At the ML-DFT (r2SCAN) level, Ca2ZnIn4Ga2Ag (I4mm) shows a maximum ρλ over the transport axes of 73 ×10⁻¹⁶ Ω m².
According to ML-DFT (r2SCAN), BaMg2Zn (Cmcm) has a maximum ρλ over the transport axes of 28.0 ×10⁻¹⁶ Ω m².
According to ML-DFT (r2SCAN), Tl3AgRu4O13 (Pm) has a maximum ρλ over the transport axes of 113 ×10⁻¹⁶ Ω m².
According to ML-DFT (r2SCAN), Ti9Ga6Cu2Sb4 (R-3m) has a maximum ρλ over the transport axes of 48.4 ×10⁻¹⁶ Ω m².
According to ML-DFT (r2SCAN), SrHf9Ta9Al9Ag (Amm2) has a maximum ρλ over the transport axes of 66 ×10⁻¹⁶ Ω m².
At the ML-DFT (r2SCAN) level, Ir5Nd3Se8 (R-3m) shows a maximum ρλ over the transport axes of 72 ×10⁻¹⁶ Ω m².
According to ML-DFT (r2SCAN), ScPd2Au2 (C2/m) has a maximum ρλ over the transport axes of 16.6 ×10⁻¹⁶ Ω m².
According to ML-DFT (r2SCAN), Ba2RhZnGa (P4/nmm) has a maximum ρλ over the transport axes of 104 ×10⁻¹⁶ Ω m².